# Surrogate-model predictions for real and hypothetical materials

With ML-r2SCAN meta-GGA, we obtain for BaIr₆O₁₃ [Immm] a vibrational free energy (600 K) of -36 meV/atom. Calculations on TbNiMg₂ [Cmcm] with ML-r2SCAN meta-GGA yield a width of hyperbolic range of 0.000 eV. Calculations on CuTaO₄ [C2/c] with ML-r2SCAN meta-GGA yield a hole density of states mass of 4.7 m_e. With ML-r2SCAN with HSE06 band edges, we obtain for a F_O center in La₃AgSiO₇ [P6₃] (at the defect's most favorable μ limit) (remark: further charges may be stable) a formation energy with Fermi level at valence band top (charge -1) of 5.89 eV.